{"compound": "VRh contact to AlAs(110)", "method": "ML-r²SCAN", "areal energy density of the interface [J/m²]": 0.5}